Estimates for ideal, clean interfaces

Within estimated r2SCAN+rVV10, the ScAl<sub>3</sub>(100)/BaAg<sub>5</sub>(10-10) interface is found to have a work of separation of 2.01 J/m².
the Tm(10-11)/Mg(0001) interface was studied in estimated r2SCAN+rVV10, where its work of separation equals 1.79 J/m².
Pm-3m LaSn3(111) on Fm-3m Co2MnAl(111) was studied in estimated r2SCAN+rVV10, where its work of separation equals 2.87 J/m².
Within estimated r2SCAN+rVV10, the MgB<sub>2</sub>(10-10)/GaGeTe(0001) interface (remark: this method failed a lab check: work of separation) is found to have a work of separation of 0.74 J/m².
the CoGe<sub>2</sub>(110)/CrB(111) interface was studied in estimated r2SCAN+rVV10, where its work of separation equals 3.34 J/m².
the In(001)/rhombohedral BaTiO<sub>3</sub>(11-20) interface was studied in estimated r2SCAN+rVV10 (remark: this method failed a lab check: work of separation), where its work of separation equals 0.68 J/m².
Within estimated r2SCAN+rVV10, the Zr<sub>3</sub>O(0001)/TmIn<sub>3</sub>(111) interface is found to have a work of separation of 3.02 J/m².
the YbHg(100)/Ni<sub>3</sub>Ge(111) interface was studied in estimated r2SCAN+rVV10, where its work of separation equals 2.97 J/m².
the In(001)/Bi<sub>2</sub>Ir<sub>2</sub>O<sub>7</sub>(100) interface was studied in estimated r2SCAN+rVV10, where its work of separation equals 2.14 J/m².
the monoclinic HfO<sub>2</sub>(10-1)/RuIn<sub>3</sub>(101) interface was studied in estimated r2SCAN+rVV10, where its work of separation equals 1.3 J/m².
Within estimated r2SCAN+rVV10, the Pt(110)/TaN(11-20) [P-6m2] interface is found to have a work of separation of 4.78 J/m².
Within estimated r2SCAN+rVV10, the MgB<sub>2</sub>(0001)/SrPd<sub>5</sub>(0001) interface is found to have a work of separation of 4.06 J/m².